Within ML-r²SCAN shifted to the HSE06 gap, Cs2 Mo1 O4 (space group C2/m) is found to have a direct-transition absorption onset at α = 1 × 10⁴ cm⁻¹ of 6.16 eV.
Cl4 In1 Na1 (space group P-42c) was studied in ML-r²SCAN+rVV10 shifted to the HSE06 gap, where its direct-transition absorption onset at α = 1 × 10⁴ cm⁻¹ equals 5.07 eV.